Surrogate-model predictions

YB6(111) deposited on Ba5Ta4O15(0001) by estimated r²SCAN+rVV10 (remark: this method failed a lab check: work of separation) => work of separation 0.93 J/m²
Pm-3m PrCd(100) on P6222 NbGe2(10-11) by estimated r²SCAN+rVV10 => work of separation 2.88 J/m²
Ga(010) on a corundum-structured In2O3(0001) substrate by estimated r²SCAN+rVV10 (remark: this method failed a lab check: a work of adhesion's change between two substrates) => work of separation 1.73 J/m²
InTe(100) deposited on TiO2(101) (P4_2/mnm) by estimated r²SCAN+rVV10 (remark: this method failed a lab check: work of separation) => work of separation 0.68 J/m²
TmAu(110) deposited on Ar(100) by estimated r²SCAN+rVV10 (remark: this method failed a lab check: work of separation) => work of separation 0.22 J/m²
LaNi2(111) deposited on cubic CdSe(111)A by estimated r²SCAN+rVV10 (remark: this method failed a lab check: work of separation) => work of separation 1.84 J/m²
BaHfN2(001) deposited on cubic CdSe(110) by estimated r²SCAN+rVV10 => work of separation 0.79 J/m²
δ-NbN(100) deposited on ZnTe(110) by estimated r²SCAN+rVV10 (remark: this method failed a lab check: work of separation) => work of separation 0.72 J/m²
Fm-3m LiBr(110) on Pbam Pb3O4(100) by estimated r²SCAN+rVV10 => work of separation 0.57 J/m²
PrHg(110) deposited on Nb3Si2(100) by estimated r²SCAN+rVV10 => work of separation 2.54 J/m²
Rh2P(100) deposited on LaRu2(111) by estimated r²SCAN+rVV10 => work of separation 3.5 J/m²
ZrSi2(001) deposited on Y3Ge5(010) by estimated r²SCAN+rVV10 => work of separation 1.85 J/m²
I4/mmm Sr3Ti2O7(001) on F-43m InAs(100) by estimated r²SCAN+rVV10 => work of separation 0.65 J/m²
Y(0001) on a LiYF4(112) substrate by estimated r²SCAN+rVV10 (remark: this method failed a lab check: a work of adhesion's change between two substrates) => work of separation 0.88 J/m²
HfC(100) deposited on ScRh3(110) by estimated r²SCAN+rVV10 => work of separation 3.2 J/m²
C2 Ni5Ge3(100) on I-42d CuBS2(103) by estimated r²SCAN+rVV10 (remark: this method failed a lab check: work of separation) => work of separation 1.66 J/m²